Estimates for ideal, clean interfaces

According to ML-estimated r2SCAN+rVV10, I4/mmm NbGa3(112) on F-43m CdS(100) (remark: this method failed a lab check: work of separation) has a work of separation of 1.4 J m-2.

According to ML-estimated r2SCAN+rVV10, Tl(0001) on Zr-ended SrZrO3(010) (orthorhombic perovskite structure) (remark: this method failed a lab check: a work of adhesion's change between two substrates) has a work of separation of 0.6 J m-2.

According to ML-estimated r2SCAN+rVV10, Pt2Si(100) grown on BaO(100) (remark: this method failed a lab check: work of separation) has a work of separation of 0.9 J m-2.

According to ML-estimated r2SCAN+rVV10, Aem2 Bi2TeO5(100) on I-4 Cu2ZnSnSe4(001) has a work of separation of 0.5 J m-2.

At the ML-estimated r2SCAN+rVV10 level, WC(10-11) grown on NiB(010) shows a work of separation of 3.7 J m-2.

According to ML-estimated r2SCAN+rVV10, Fm-3m Au(100) on P63/mmc Hf3Al3C5(0001) has a work of separation of 3.4 J m-2.

At the ML-estimated r2SCAN+rVV10 level, P63/mmc Ti2AlN(0001) on P4/mbm V3B2(100) shows a work of separation of 5.4 J m-2.

According to ML-estimated r2SCAN+rVV10, Cmcm VB(010) on Pm-3m MgPd(110) has a work of separation of 3 J m-2.

According to ML-estimated r2SCAN+rVV10, BaCu2O2(100) grown on Nb2O5(100) has a work of separation of 1.5 J m-2.

At the ML-estimated r2SCAN+rVV10 level, ThN(111) grown on Ta2C(10-10) shows a work of separation of 4.5 J m-2.

According to ML-estimated r2SCAN+rVV10, BiTi8O7(010) grown on SrPd2(100) has a work of separation of 1.9 J m-2.

At the ML-estimated r2SCAN+rVV10 level, Ag(001) on a wurtzite-type BeO(11−20) substrate (remark: this method failed a lab check: a work of adhesion's change between two substrates) shows a work of separation of 0.5 J m-2.

According to ML-estimated r2SCAN+rVV10, HfIr3(111) grown on Pt(100) has a work of separation of 5 J m-2.

According to ML-estimated r2SCAN+rVV10, monoclinic ZrO2(110) grown on FeF2(101) has a work of separation of 1.3 J m-2.

According to ML-estimated r2SCAN+rVV10, SrBi2O4(100) grown on trigonal GeO2(10-11) has a work of separation of 0.4 J m-2.

According to ML-estimated r2SCAN+rVV10, C2/m NbAs2(001) on Im-3m Li(110) has a work of separation of 2.5 J m-2.

According to ML-estimated r2SCAN+rVV10, Ir2P(100) grown on Al(111) has a work of separation of 5.6 J m-2.

At the ML-estimated r2SCAN+rVV10 level, RuAl(111) grown on VIr3(111) shows a work of separation of 4.6 J m-2.

At the ML-estimated r2SCAN+rVV10 level, tetragonal MoO2(100) grown on hexagonal BN(0001) (remark: this method failed a lab check: work of separation) shows a work of separation of 0.4 J m-2.

According to ML-estimated r2SCAN+rVV10, Fm-3m Pd(111) on R-3c InF3(0001) (remark: this method failed a lab check: work of separation) has a work of separation of 0.8 J m-2.

According to ML-estimated r2SCAN+rVV10, Ni5Ge3(110) grown on TlI(001) (remark: this method failed a lab check: work of separation) has a work of separation of 0.9 J m-2.

At the ML-estimated r2SCAN+rVV10 level, Pm-3m ScRh3(111) on Fm-3m Pd(100) shows a work of separation of 3.9 J m-2.

According to ML-estimated r2SCAN+rVV10, MoB2(10-14) grown on SrPd5(0001) has a work of separation of 3.7 J m-2.

At the ML-estimated r2SCAN+rVV10 level, SrSn(010) grown on VTc(110) shows a work of separation of 1.7 J m-2.

According to ML-estimated r2SCAN+rVV10, Pd2Si(11-21) grown on LaPt2(111) has a work of separation of 3.1 J m-2.

At the ML-estimated r2SCAN+rVV10 level, Li2S(110) grown on TiPtGe(100) shows a work of separation of 0.9 J m-2.

According to ML-estimated r2SCAN+rVV10, IrO2(110) grown on Ru2Si(010) has a work of separation of 2.9 J m-2.

At the ML-estimated r2SCAN+rVV10 level, Cu3Au(100) grown on HfMo2(110) shows a work of separation of 4.2 J m-2.

According to ML-estimated r2SCAN+rVV10, Au(111) on a Si-terminated W5Si3-type W5Si3(110) substrate (remark: this method has passed no lab check, and failed one on pairs that react) has a work of separation of 2.3 J m-2.

At the ML-estimated r2SCAN+rVV10 level, ZrB2(0001) grown on TlCl(100) (remark: this method failed a lab check: work of separation) shows a work of separation of 0.6 J m-2.

According to ML-estimated r2SCAN+rVV10, WP2(010) grown on Ca3BN3(110) (remark: this method failed a lab check: work of separation) has a work of separation of 1.3 J m-2.

According to ML-estimated r2SCAN+rVV10, Sr3SnO(100) grown on Mg(0001) has a work of separation of 1 J m-2.